Calculated results with some random noise added

beta-Ga2O3 (C2/m), Li on Ga's site next to interstitial Li / approximate hybrid DFT (HSE06) / (0/1-) charge transition level below the CBM 3.3 eV
monoclinic HfO2 (P21/c), Sc on Hf's site next to Sn on Hf's site / approximate hybrid DFT (HSE06) / (0/1-) charge transition level below the CBM 5.68 eV
alpha-Al2O3 (R-3c), Zr–H defect pair (Zr(Al)–H(i)) / approximate hybrid DFT (HSE06) / (0/1-) charge transition level below the CBM 0.88 eV
4H-SiC, N–O defect pair (NC–OC) / approximate hybrid DFT (HSE06) / (2+/1+) charge transition level below the CBM 1.18 eV